This document contains no calculations or measurements, only machine-learned estimates of what each named method would give. Some random noise has been added.

In this work, the pair binding energy (energy of the isolated neutral defects minus that of the neutral pair) for C at a site normally held by Ga immediately neighbouring one Br atom in place of a host O atom in β-Ga2O3 at the surrogate HSE06 level is 0.3 eV.
Going by surrogate r2SCAN, the work of separation (relaxed separated slabs minus the joined interface, per unit area, with the impurity on its preferred side) for the Bi(0001)/Pd2Si(0001) (Fe2P structure) junction incorporating 9.7 atoms of N per square nanometre (remark: not checked against measurements) should be 0.01 J/m2.
Surrogate r2SCAN predicts the relaxed separation work (lower of the values for leaving the impurity on the film or on the substrate) for the interface between Ag(001) and CuAl2-type Ta2B(101) containing 1.1e15 atoms/cm² of Zr (remark: not checked against measurements) to be about 2.20 J/m².
Surrogate r2SCAN segregation energy for an extra S atom between lattice sites located at the Si(111)/TiC boundary (remark: an idealized interface): about -2.7 eV.
Here the binding energy for a defect pair in hafnon, HfSiO4 with an interstitial Zn atom next to substitutional Cu on the Hf site (remark: all defects neutral) is given by surrogate HSE06 as about 7.4 eV.
With the surrogate r2SCAN functional, the solute segregation energy (energy with the dopant at its preferred interface site less that with it in the semiconductor) for the Ti interstitial at the interface of Ge(001) with an overlayer of VNi2 (remark: an idealized interface) works out to -2.14 eV.
Applied to a single F atom replacing Se adjacent to the Hf_i defect in bulk 2H-WSe2, surrogate HSE06 gives the pair binding strength (energy by which the neutral pair lies below its separate neutral constituents) as about 2.6 eV.
The neutral binding energy (referenced to the two isolated neutral defects, positive if pairing is favoured) that surrogate HSE06 assigns to the first-neighbour pair formed by the Cr interstitial and the Ca_Ge substitutional defect in SiGe, ordered as zinc blende (the real alloy is random) is 2.3 eV.
The surrogate r2SCAN number for the energy of segregation (dopant at the optimal interface site minus dopant in the semiconductor) of substitutional Mg on the Si site at the boundary between Si(110) and a film of IrGa (remark: an idealized interface) is about -3.9 eV.
The entry for substitutional S on the O site and Li at an interstitial site in adjacent positions in the Cu2O (Pn-3m) lattice records the surrogate HSE06 binding energy (separated minus paired, all defects neutral) as about 0.59 eV.
The entry for a dopant-vacancy complex of composition Be3TeV in germanium records the surrogate HSE06 total neutral-cluster binding energy as 4.5 eV.
